Machine-learning estimates, not calculations

* silicon (Si) in Fd-3m, migration of the Cr interstitial, diamond-cubic, charge state +1: surrogate r2SCAN migration barrier 0.8 eV
* α-Al2O3 in R-3c, Ba on Al's site next to Te on O's site: ML-predicted HSE06 pair binding energy (neutral pair from neutral constituents, > 0 is attractive) 2.15 eV
* bixbyite indium oxide, (Ca_In + Ti_In) complex: ML-HSE06 (remark: shallow levels aren't counted) charge-state transition level (+1/0) referenced to the VBM 0.37 eV
* monoclinic gallium oxide, (Al_Ga + N_O) complex: surrogate HSE06 pair binding energy (Fermi level in the middle of the gap, > 0 is attractive) -0.21 eV
* monoclinic hafnium oxide in P21/c, (As_O + Li_i) complex: ML-predicted HSE06 pair binding energy (As_O′ + Li_i′ ⇌ (As_O-Li_i)′′, > 0 is attractive) 0.37 eV
* monoclinic ZrO2 in P21/c, La on Zr's site next to interstitial vanadium (V, which isn't a vacancy): ML-predicted HSE06 (remark: shallow levels aren't counted) charge-state transition level (0/-1) referenced to the VBM 4.23 eV
* IGZO (InGaZnO4) in P2/m, (Sc_In + Se_O) complex, an ordered alloy: surrogate HSE06 (remark: shallow levels aren't counted) charge-state transition level (+1/0) referenced to the VBM 1 eV
* rhombohedral LaAlO3 in R-3c, B on Al's site next to N on O's site: ML-HSE06 (remark: shallow levels aren't counted) charge-state transition level (+3/+1) under the CBM 3.63 eV
* wurtzite gallium nitride in P63mc, (S_N + Be_i) complex: ML-HSE06 pair binding energy (neutral pair from neutral constituents, > 0 is attractive) -0.38 eV
* α-quartz SiO2 in P3221, Cd on Si's site next to P on Si's site: estimated HSE06 pair binding energy (Fermi level at the conduction band minimum, > 0 is attractive) -0.29 eV
* cubic Y2O3 in Ia-3, Be on Y's site next to Zn on Y's site: ML-estimated HSE06 pair binding energy (Fermi level at the conduction band minimum, > 0 is attractive) -0.35 eV
* ZB gallium arsenide, (C_Ga + Te_As) complex: estimated HSE06 pair binding energy (C_Ga′ + Te_As^{•} ⇌ (C_Ga-Te_As)^{×}, > 0 is attractive) 1.06 eV
* anatase TiO2 in I41/amd, Ca on Ti's site next to S on O's site: ML-estimated HSE06 (remark: shallow levels aren't counted) charge-state transition level (0/-2) under the CBM 1.16 eV
* zincite (zinc oxide), (Ag_Zn + Ni_i) complex: ML-estimated HSE06 (remark: shallow levels aren't counted) charge-state transition level (+2/+1) under the CBM 2.35 eV
* silicon carbide (SiC) in P63mc, migration of the Ru interstitial, 4H, charge state +1: surrogate HSE06 migration barrier 2.3 eV
* fluorite calcium fluoride, (Cl_F + Te_F) complex: ML-estimated HSE06 pair binding energy (Cl_F^{×} + Te_F^{••} ⇌ (Cl_F-Te_F)^{••}, > 0 is attractive) 1.59 eV
* zincblende gallium phosphide in F-43m, (C_Ga + Cd_Ga) complex: ML-estimated HSE06 pair binding energy (C_Ga′ + Cd_Ga′ ⇌ (C_Ga-Cd_Ga)′′, > 0 is attractive) 0.05 eV
* ordered Hf0.5Zr0.5O2 in Pc, (Cu_Zr + F_O) complex, an ordered alloy: ML-HSE06 (remark: shallow levels aren't counted) charge-state transition level (-2/-4) referenced to the VBM 5.52 eV
* periclase (magnesium oxide), (In_Mg + Na_i) complex: ML-estimated HSE06 (remark: shallow levels aren't counted) charge-state transition level (+2/+1) under the CBM 0.98 eV
* carbon (C) in Fd-3m, migration of the S interstitial, diamond-cubic, charge state -2: ML-predicted HSE06 migration barrier 3.89 eV
* h-boron nitride in P63/mmc, (Be_i + O_i) complex: ML-predicted HSE06 pair binding energy (Be_i^{•} + O_i′′ ⇌ (Be_i-O_i)′, > 0 is attractive) 3.8 eV
* diamond-cubic germanium, (Ca_Ge + Pt_Ge) complex: ML-estimated HSE06 (remark: shallow levels aren't counted) charge-state transition level (-1/-2) referenced to the VBM 0.54 eV
* cubic indium phosphide in F-43m, (As_In + Si_In) complex: surrogate HSE06 pair binding energy (neutral pair from neutral constituents, > 0 is attractive) 0.19 eV
* SnO2 in P42/mnm, Cr migration by the interstitial mechanism, rutile, charge +2: ML-r2SCAN migration barrier 0.82 eV
* cubic gallium antimonide, (Be_Ga + In_Ga) complex: estimated HSE06 pair binding energy (Be_Ga′ + In_Ga^{×} ⇌ (Be_Ga-In_Ga)′, > 0 is attractive) 0.02 eV
* ZnTe in F-43m, Se migration by the vacancy mechanism, zinc-blende, on Te's site, paired with a vacancy of Te, charge +1: surrogate r2SCAN migration barrier 1.75 eV
* CuAu-I ordered In0.5Ga0.5As in P-4m2, (Cr_i + O_i) complex, an ordered alloy: ML-HSE06 pair binding energy (Cr_i^{•} + O_i^{×} ⇌ (Cr_i-O_i)^{•}, > 0 is attractive) 0.33 eV
* CdTe in F-43m, Zr migration by the vacancy mechanism, zinc-blende, on Cd's site, paired with a vacancy of Cd, charge -2: surrogate r2SCAN migration barrier 1.32 eV
* hafnium silicate (HfSiO4) in I41/amd, migration of the Sr interstitial, zircon-type, charge state +2: ML-HSE06 migration barrier 0.47 eV
* tetragonal germanium dioxide, (C_O + La_Ge) complex: ML-HSE06 (remark: shallow levels aren't counted) charge-state transition level (+5/+3) referenced to the VBM 1.42 eV
* boron arsenide (BAs) in F-43m, Hf–vacancy pair moving on the B sublattice, zinc-blende, charge state -4: ML-predicted r2SCAN migration barrier 3.7 eV